The following values are all machine-learning estimates of the named functional's results, rather than calculations or measurements. Some random noise has been added.

The entry for Pd(001) on Sr-ended SrSnO3(010) (orthorhombic perovskite structure) with a sheet density of 6.1e14 Cl atoms per cm² between them (remark: not checked against measurements) records the estimated r2SCAN relaxed film-substrate work of separation as about 0.38 J/m².
With exchange and correlation described by estimated r2SCAN, the work of separation for the interface between Mo(110) and N-ended ε-Fe2N-type Ta2N(11-21) containing 2.0 atoms of S per square nanometre (remark: not checked against measurements) is 2.25 J/m2.
If estimated r2SCAN+rVV10 is used for CuAu(101) on lithiophosphate-type Li3PO4(110) with 1.0e15 atoms/cm² of O trapped beneath the film (remark: this method failed a lab check: a work of adhesion's change between two substrates), the resulting relaxed work of adhesion is 0.7 J/m².
The estimated r2SCAN+rVV10 result for the film-substrate work of separation (including relaxation, with the impurity remaining on the surface where it is more stable) of a layer of Na(110) on a substrate of ZrO2(210) (polar orthorhombic hafnia structure) with 0.89 ML of P sandwiched between them (remark: this method failed a lab check: a work of adhesion's change between two substrates) is 1.2 J/m2.
Checked the estimated r2SCAN+rVV10 relaxed separation work for Nb(110)/anti-CdI2-type Ta2C(0001) with F at an areal density of 3.0 nm^-2 between film and substrate (remark: this method has passed no lab check, and failed one on pairs that react) and got about 3.8 J/m2.
Our estimated r2SCAN+rVV10 estimate of the interfacial work of separation (both surfaces relaxed, impurity retained by the one that binds it more strongly) for Os(0001)/MoN(10-10) (δ-MoN structure) with 13.2 atoms/nm² of N between film and substrate (remark: this method has passed no lab check, and failed one on pairs that react) is 0.28 J/m2.
In the case of Ir(111) on monazite-type LaPO4(001) with an amount of S equivalent to 0.29 ML where the two meet (remark: not checked against measurements), the work of separation (relaxed, with the impurity staying on whichever surface gives the lower energy) from estimated r2SCAN is 0.0 J/m2.
For the Sn(100)/FeB-type TiSi(210) junction incorporating 5.5e14 Cl atoms per square centimetre (remark: this method has passed no lab check, and failed one on pairs that react), the relaxed separation work (lower of the values for leaving the impurity on the film or on the substrate) at the estimated r2SCAN+rVV10 level of theory is 0.53 J/m².
Modelling an overlayer of K(110) on TiN(110) (rock salt structure) with 6.2 F atoms per square nanometre at the buried interface (remark: not checked against measurements) with estimated r2SCAN, one finds that the work of separation is 1.39 J/m2.
Turning to α-MoB-type WB(112) covered first with Ti at a dose of 3.5e14 cm^-2 and then with Ag(111) (remark: this method has passed no lab check, and failed one on pairs that react), the estimated r2SCAN+rVV10 interfacial work of separation amounts to 2.6 J/m2.
Q: What is the estimated r2SCAN+rVV10 interfacial work of separation (both surfaces relaxed, impurity retained by the one that binds it more strongly) for the CuZn(110)/Sr2TiO4(001) (K2NiF4 structure) interface after the addition of 4.4 atoms of S per square nanometre (remark: this method failed a lab check: a work of adhesion's change between two substrates)? A: 0.50 J/m².
Note on the CuAu(101)/SnO2(101) (rutile structure) boundary decorated with C impurities at 1.3e15 cm⁻² (remark: this method failed a lab check: a work of adhesion's change between two substrates): relaxed film-substrate work of separation with estimated r2SCAN+rVV10 is 0.7 J/m2.
Entry for the Ru(0001)/MoO3(100) (molybdite structure) stack with 13.9 atoms of H per square nanometre between the layers (remark: this method failed a lab check: a work of adhesion's change between two substrates): estimated r2SCAN+rVV10 interfacial work of separation (both surfaces relaxed, impurity retained by the one that binds it more strongly) = about 0.6 J/m².
Applied to a film of Sn(100) on rock salt-type TiN(001) with B at 13.4 atoms per nm² at the interface (remark: this method has passed no lab check, and failed one on pairs that react), estimated r2SCAN+rVV10 gives the interfacial work of separation (both surfaces relaxed, impurity retained by the one that binds it more strongly) as 1.7 J/m2.
